| compound | space group | method | L* |
|---|---|---|---|
| orthorhombic Zr3NbLi4 | No. 47 | ML-r2SCAN | 81.3 |
| VBPtPd | Pmmm | ML-r2SCAN | 79.8 |
| orthorhombic LaYBGe | No. 38 | ML-r2SCAN | 72.3 |
| cubic Ba3YMnNi4Sn4Pd3 | No. 216 | ML-r2SCAN | 74.1 |
| monoclinic Ca3Ga4Si4 | No. 12 | ML-r2SCAN | 75.0 |
| tetragonal Ir2MoAl | No. 123 | ML-r2SCAN | 80.1 |
| tetragonal SrYAs | No. 139 | ML-r2SCAN+rVV10 | 59.6 |
| Sr2AuSi | P21/m | ML-r2SCAN | 72.5 |
| Ag12In | P-6m2 | ML-r2SCAN | 96.2 |
| tetragonal Ca4Na2O | No. 139 | ML-r2SCAN | 86.5 |
| orthorhombic Hf4Ti3Zn | No. 25 | ML-r2SCAN | 79.7 |
| tetragonal ScAu4N4 | No. 137 | ML-r2SCAN | 64.4 |
| C26Zn22N6V8 | P-1 | ML-r2SCAN+rVV10 | 68.8 |
| YbNi4Cd | F-43m | ML-r2SCAN | 83.3 |
| monoclinic Sr3O4Al2 | No. 12 | ML-r2SCAN | 56.1 |
| tetragonal ZnFeCuNi | No. 123 | ML-r2SCAN | 81.8 |
| orthorhombic La3Y3Ga6Au2 | No. 38 | ML-r2SCAN | 77.2 |
| triclinic YPdGaIn | No. 1 | ML-r2SCAN | 78.4 |
| Ba14La2P5Se9 | Cmmm | ML-r2SCAN+rVV10 | 53.7 |
| triclinic CoRh4Pd2 | No. 2 | ML-r2SCAN | 89.6 |
| cubic Ti2MnRh | No. 225 | ML-r2SCAN+rVV10 | 83.0 |
| CuRhGaAl | P-31m | ML-r2SCAN | 73.0 |
| cubic BaPdAg3 | No. 221 | ML-r2SCAN | 72.6 |
| trigonal Os12Ir5B17 | No. 156 | ML-r2SCAN | 74.9 |
| Sr2Pd2Sn | C2/c | ML-r2SCAN | 78.9 |
| MgPd5Co2 | I4/mmm | ML-r2SCAN | 83.8 |
| TaMo5C3 | C2/m | ML-r2SCAN | 78.7 |
| orthorhombic Gd2Y2C4ICl | No. 25 | ML-r2SCAN | 61.4 |
| tetragonal Sc2RhIrP2O2 | No. 119 | ML-r2SCAN | 66.8 |
| cubic CrCu2Ru | No. 216 | ML-r2SCAN | 83.4 |
| orthorhombic Sr5Pd2Au2 | No. 64 | ML-r2SCAN | 75.5 |
| MgW | R-3m | ML-r2SCAN | 78.8 |